Approximate values from a learned model for materials that may not exist:

The Ir_Ru + Ru_Ir antisite pair in RuIrO4 (space group Cmmm) (charge: 0) was studied in ML-r2SCAN, where its energy to exchange two nearby atoms equals 0.05 eV. Within ML-r²SCAN+rVV10, LaRu2(100) on RuSi(100) (remark: this method failed a lab check) is found to have a work of separation of 3.98 J/m².